Predictions of a model fitted to DFT for materials that may not exist:

Calculations on RhMn₂Hf (P2) with ML-r2SCAN meta-GGA yield an average linear thermal expansivity at T = 300 K of 11 10⁻⁶/K.

With ML-r2SCAN, quasi-harmonic to first order, we obtain for Ti₄ScTe₈ (C2/m) a mean linear thermal expansion coefficient at 300 K from r2SCAN of 14 10⁻⁶/K.

With ML-r2SCAN meta-GGA, we obtain for Ta₈B₁₁ (Cmcm) an average linear thermal expansivity at T = 300 K of 5 10⁻⁶/K.

With ML-r2SCAN, quasi-harmonic to first order, we obtain for Sr(NO₃)₂ (strontium nitrate) (Pmm2) a mean linear thermal expansion coefficient at 300 K from r2SCAN of 25 10⁻⁶/K.